# Surrogate-model predictions for known or invented materials (not first-principles results)

Calculations on MoB2(01-12) on a CaPtF6(01-12) substrate with ML-r²SCAN+rVV10 (remark: this method failed a lab check) yield a work of interfacial separation of 2.37 J/m^2. With ML-r²SCAN+rVV10, we obtain for FeCo(110) on a VB(010) substrate (remark: this method failed a lab check) a work of interfacial separation of 4.75 J/m^2. With ML-r²SCAN+rVV10, we obtain for P-6m2 MoC(11-20) on Pm-3m TbZn(100) (remark: this method failed a lab check) a work of interfacial separation of 3.76 J/m^2. Calculations on FePd(001) on an AlAs(100) substrate, fit 2 with ML-r²SCAN+rVV10 (remark: this method failed a lab check) yield a work of interfacial separation of 2.77 J/m^2. With ML-r²SCAN+rVV10, we obtain for Si(100) on an Ag3PO4(100) substrate, fit 4 (remark: this method failed a lab check) a work of interfacial separation of 2.49 J/m^2. Calculations on Fm-3m Co(110) on I41md NbP(001) with ML-r²SCAN+rVV10 (remark: this method failed a lab check) yield a work of interfacial separation of 4.47 J/m^2. Calculations on PtGe(011) on a Cu(100) substrate, fit 3 with ML-r²SCAN+rVV10 (remark: this method failed a lab check) yield a work of interfacial separation of 2.44 J/m^2. With ML-r²SCAN+rVV10, we obtain for InAs(110) on a ZrTe(10-10) substrate (remark: this method failed a lab check) a work of interfacial separation of 0.41 J/m^2.